A fitted model's guesses for materials that may not exist (not simulated directly):

We ran ML-r2SCAN on Si(001) covered by TaRu and found that its interfacial energy σ is 0.04 J m⁻².